Predictions of a model fitted to DFT.

an ML model of the study of adsorption in HSE06 (starting from r2SCAN's structures) gives a FeAlGe2(102) slab (P4/nmm, tetragonal) a hybrid-DFT (HSE06) adsorption energy for *C of 3.0 eV.
ML-r²SCAN predicts that La2PtGe2 (P41212) has a plasma energy ħω_p of 1.6 eV.
ML-r2SCAN with HSE06 band edges gives interstitial Tl in TlAlF4 (C2/c) (in the growth that favours it most) (remark: further charges may be stable) a midgap formation energy of 2.0 eV.
ML-r2SCAN with HSE06 band edges predicts that the Ca2In/N-terminated diamond(001) interface (remark: this method failed a lab check) has a φ_Bn of 3.5 eV.
ML-RPBE gives the (11-20) surface of Ca2Pt3Sb (R-3m) a RPBE E_ad(CO) of -1.4 eV.
ML-r²SCAN gives a BaLa5Sn3(0001) slab (P6_3/mcm, hexagonal) a NH3 adsorption energy (r2SCAN) of -1.0 eV.
ML-r²SCAN predicts that a Nb6InBi(312) slab (Pm-3, cubic) has an electron work function of 3.9 eV.
ML-r2SCAN+U gives Fe2STc3O8 (C2, monoclinic) a conduction-band effective mass of 10 m₀.
ML-r2SCAN+rVV10 with HSE06 band edges predicts that N on S's site in AcPS4 (I41/acd) (remark: further charges may be stable) has a (0/1-) defect level above the top of the valence band of 1.0 eV.
ML-r²SCAN predicts that Zn7As10 (P-31m, trigonal) (remark: without LO-TO splitting) has a top zone-centre optical mode of 270 cm^-1.
ML-r²SCAN gives Ba2Ta4Ga2CuNi2 (Cmmm, orthorhombic) a room-temperature resistivity of 75 μΩ-cm.
ML-r²SCAN gives Mg2Si2Ru5Au3 (Pmmm) an incompressibility of 176 GPa.